Machine-learning estimates, not calculations

ML-r2SCAN+rVV10 run on Fm-3m NdTe(100) on R-3m PdCoO2(01-12) finished: work of separation = 2.13 J/m²
ML-r2SCAN+rVV10 run on rock-salt LaBi(100)/hexagonal Hf(10-10) interface finished: work of separation = 2.02 J/m²